# Machine-learning estimates (not calculations)

ML-r²SCAN+rVV10 run on NiAl(110) on BaF2(110) (fluorite structure) (remark: this method failed a lab check) finished: work of adhesion (capped at twice the metal surface energy) = 0.52 J m-2
ML-r²SCAN+rVV10 run on interface between molybdenum(110) and B-ended niobium diboride (0001) (aluminium diboride structure) (remark: this method failed a lab check) finished: work of adhesion (capped at twice the metal surface energy) = 5.5 J m-2
ML-r²SCAN+rVV10 run on interface between palladium(001) and tantalum monoboride (111) (CrB structure) (remark: this method failed a lab check) finished: work of adhesion (capped at twice the metal surface energy) = 4.18 J m-2
ML-r²SCAN+rVV10 run on interface between cobalt aluminide (110) and Nb-ended niobium diboride (0001) (aluminium diboride structure) (remark: this method failed a lab check) finished: work of adhesion (capped at twice the metal surface energy) = 5.0 J m-2
ML-r²SCAN+rVV10 run on interface between calcium(111) and tantalum nitride (11−20) (ε-TaN structure) (remark: this method failed a lab check) finished: work of adhesion (capped at twice the metal surface energy) = 1.09 J m-2
ML-r²SCAN+rVV10 run on interface between lead(111) and diplatinum silicide (112) (ThH2 structure) (remark: this method failed a lab check) finished: work of adhesion (capped at twice the metal surface energy) = 0.93 J m-2
ML-r²SCAN+rVV10 run on interface between osmium(0001) and V-ended trivanadium silicide (111) (A15 structure) (remark: this method failed a lab check) finished: work of adhesion (capped at twice the metal surface energy) = 4.89 J m-2
ML-r²SCAN+rVV10 run on interface between lead(001) and Mo-ended trimolybdenum silicide (110) (A15 structure) (remark: this method failed a lab check) finished: work of adhesion (capped at twice the metal surface energy) = 0.93 J m-2
ML-r²SCAN+rVV10 run on interface between cobalt aluminide (110) and tellurium dioxide (101) (paratellurite structure) (remark: this method failed a lab check) finished: work of adhesion (capped at twice the metal surface energy) = 1.24 J m-2
ML-r²SCAN+rVV10 run on interface between potassium(110) and Zr-ended calcium zirconate (010) (orthorhombic perovskite structure) (remark: this method failed a lab check) finished: work of adhesion (capped at twice the metal surface energy) = 0.270 J m-2
ML-r²SCAN+rVV10 run on interface between palladium(111) and lanthanum gallate (010) (orthorhombic perovskite structure) (remark: this method failed a lab check) finished: work of adhesion (capped at twice the metal surface energy) = 1.96 J m-2
ML-r²SCAN+rVV10 run on Zr(0001) on Li2CO3(001) (zabuyelite structure) (remark: this method failed a lab check) finished: work of adhesion (capped at twice the metal surface energy) = 0.82 J m-2
ML-r²SCAN+rVV10 run on interface between potassium(110) and Al-ended titanium aluminum carbide 312 (0001) (312 MAX structure) (remark: this method failed a lab check) finished: work of adhesion (capped at twice the metal surface energy) = 0.252 J m-2
ML-r²SCAN+rVV10 run on interface between gold(111) and ceria(111) (fluorite structure) (remark: this method failed a lab check) finished: work of adhesion (capped at twice the metal surface energy) = 0.76 J m-2
ML-r²SCAN+rVV10 run on interface between lead(111) and BaO-ended barium zirconate (001) (cubic perovskite structure) (remark: this method failed a lab check) finished: work of adhesion (capped at twice the metal surface energy) = 0.495 J m-2
ML-r²SCAN+rVV10 run on interface between titanium nitride (001) and barium fluoride (111) (fluorite structure) (remark: this method failed a lab check) finished: work of adhesion (capped at twice the metal surface energy) = 0.56 J m-2